Surrogate-model predictions for real and hypothetical materials (not calculations).

| Compound | Symmetry | System | Method | Remark | Result |
|---|---|---|---|---|---|
| Ba4Sn3O10 | I4/mmm | - | ML-r2SCAN | without LO-TO splitting | maximum zone-center phonon frequency (no LO-TO splitting) 685 cm⁻¹ |
| CaTi gate electrode on a-ZrO2 | - | - | ML-r2SCAN | a learned potential made the glass; this method failed a lab check | Φm,eff 3.56 eV |
| tetragonal ZnGeP2 (110) with a TiSi2 (111) (Fddd) overlayer | - | - | ML-r2SCAN+rVV10 with HSE06 band edges | this method failed a lab check | n-type barrier height 0.98 eV |
| Fr3Mn2Br7 | I4/mmm, #139 | - | ML-r2SCAN+U+rVV10 | - | heat of formation -1.68 eV/atom |
| LaAu2Ga2 | P4/nmm, #129 | - | ML-r2SCAN | without LO-TO splitting | maximum zone-center phonon frequency (no LO-TO splitting) 196 cm⁻¹ |
| Lu2Nb3N | P4/nmm, #129 | neutral N vacancy, N-rich conditions | ML-r2SCAN | - | defect formation enthalpy ΔHf 4.03 eV |
| monolayer MoTe2 on Al(111) | - | - | ML-r2SCAN+rVV10 | - | ideal work of separation (unrelaxed) 0.43 J/m² |
| crystalline Ti3MoC4 gate electrode on a-HfO2, interfacial oxygen 4.5 nm⁻² | - | - | ML-r2SCAN | a learned potential made the glass | work of separation W_sep without relaxation 3.29 J/m² |
| In2BiP | I-42d, #122 | H interstitial | an ML model of the study of a defect (r2SCAN+rVV10, against HSE06's band edges) | further charges may be stable | defect formation enthalpy at mid-gap EF under the growth conditions most favourable to the defect 1.20 eV |
| glassy Ta2O5–MgO (46 mol% Ta2O5, 54 mol% MgO) | - | - | ML-r2SCAN | a learned potential made the glass | static dielectric constant ε0 16.1 |
| cubic ZrMo2 (100) on hexagonal CuAlO2 (10-10) | - | - | ML-r2SCAN+rVV10 | this method failed a lab check | work of interfacial separation 2.20 J/m² |
| MoSSe monolayer (S side down) on a Ni (100) electrode | - | - | ML-r2SCAN+rVV10 | - | ideal work of separation (unrelaxed) 1.79 J/m² |
| Ga2Al2Ge4TeS3 | R3m, #160 | - | ML-r2SCAN+rVV10 | - | compression modulus 39.3 GPa |
| Er3NiSb3Pd2 | P42/nnm, #134 | - | ML-r2SCAN+rVV10 | - | heat of formation -1.07 eV/atom |
| Ti5Pt5Rh10W4 | P3m1, #156 | - | ML-r2SCAN | - | estimated bandgap 0.00 eV |
| Ba2HfSe3S | Immm | interstitial S, in the growth that favours it most | ML-r2SCAN+rVV10 with HSE06 band edges | further charges may be stable | formation energy with the Fermi level at midgap 1.05 eV |